According to ML-r2SCAN+D3, glassy Te-S-Sb-Si-Ga (30 at.% S, 17 at.% Sb, 16 at.% Si and 5 at.% Ga, balance Te) (remark: a learned potential made the glass) has an energy of formation per atom of -0.29 eV atom⁻¹.

At the ML-r2SCAN+D3 level, amorphous Ge24Si25Ga6Se45 (remark: a learned potential made the glass) shows an energy of formation per atom of -0.17 eV atom⁻¹.

According to ML-r2SCAN meta-GGA, glassy YSiON (19.5 at.% Y, 18 at.% Si, 56.9 at.% O and 5.6 at.% N) (remark: a learned potential made the glass) has an energy of formation per atom of -3.22 eV atom⁻¹.

According to ML-r2SCAN+D3, glassy Ge-Se-As (31 at.% Se and 17 at.% As, balance Ge) (remark: a learned potential made the glass) has an energy of formation per atom of -0.02 eV atom⁻¹.

At the ML-r2SCAN meta-GGA level, glassy SiAlYON (18.9 at.% Si, 18.5 at.% Al, 2 at.% Y, 44.9 at.% O and 15.8 at.% N) (remark: a learned potential made the glass) shows an energy of formation per atom of -2.50 eV atom⁻¹.

At the ML-r2SCAN+D3 level, glassy Ge-Te-Sb-As (34 at.% Te, 21 at.% Sb and 9 at.% As, balance Ge) (remark: a learned potential made the glass) shows an energy of formation per atom of 0.06 eV atom⁻¹.

According to ML-r2SCAN meta-GGA, amorphous Se55Ta40Ti5 oxide (remark: a learned potential made the glass) has an energy of formation per atom of -2.15 eV atom⁻¹.

At the ML-r2SCAN+D3 level, glassy S-Te-Ge (35 at.% Te and 26 at.% Ge, balance S) (remark: a learned potential made the glass) shows an energy of formation per atom of -0.11 eV atom⁻¹.

According to ML-r2SCAN meta-GGA, glassy silicon aluminum oxide (Si0.97Al0.03O1.985) (remark: a learned potential made the glass) has an energy of formation per atom of -2.92 eV atom⁻¹.

According to ML-r2SCAN meta-GGA, glassy TaSiON (17.8 at.% Ta, 16.5 at.% Si, 42 at.% O and 23.7 at.% N) (remark: a learned potential made the glass) has an energy of formation per atom of -2.14 eV atom⁻¹.

At the ML-r2SCAN+D3 level, amorphous As12Si25Ge17S46 (remark: a learned potential made the glass) shows an energy of formation per atom of -0.31 eV atom⁻¹.

According to ML-r2SCAN meta-GGA, glassy aluminum titanium oxide (Al0.87Ti0.13O1.565) (remark: a learned potential made the glass) has an energy of formation per atom of -3.11 eV atom⁻¹.